Properties predicted by machine learning for possibly hypothetical materials (not first-principles results):

Q: What does ML-r²SCAN+U give for In2CrCl5·H2O (Pnma, orthorhombic)?
A: The m_h is 5.9 m₀.

Q: What does ML-r²SCAN give for Te2O11P2 (Pnnm, orthorhombic)?
A: The m_h is 4.8 m₀.

Q: What does ML-r²SCAN+U give for SnFeNi2O4 (C2/c, monoclinic)?
A: The m_h is 3.7 m₀.

Task: estimate the ML-r²SCAN+rVV10 result for MgSe2 (R3m, rhombohedral).
Answer: m_h 0.88 m₀